Properties predicted by machine learning for possibly hypothetical materials.

Tl(0001) on NaTaO3(010) (orthorhombic perovskite structure) by ML-r2SCAN+rVV10 (remark: this method failed a lab check) => work of separation W_sep 0.4 J/m^2